Estimates, from a fitted model

compound | ML-estimated work function [eV]
Ca7Al6: 3.1
TlBi0.26Sb0.74O2 [R-3m]: 4.7
Na4Sn23 [Pm-3n]: 4.0
TlBi0.7Sb0.3S2: 4.8
Cs2Sn3Hg2Se8S: 4.8
EuMn2: 2.8
Dy0.9Ce0.1: 3.1
Mg0.05Mn0.95Se [Fm-3m, cubic]: 4.7
Na3Sb0.94P0.06: 3.2
CaBaGe [Pnma]: 2.8
V2CoSe5: 5.0
Sr2Ni: 2.5
CuNiO2: 5.7
Li2CdSi: 2.9
Zn0.44Sn1.56N2: 4.5
YbZnNi: 3.0